Crystal  Symmetry  Functional  Result
CaMg8Tc(HfN2)10  P-3m1  ML-r2SCAN  ρ 8.83 g cm⁻³
tetragonal Au4Na6Sc  P42/mcm  ML-r2SCAN  Young's modulus E 33.1 GPa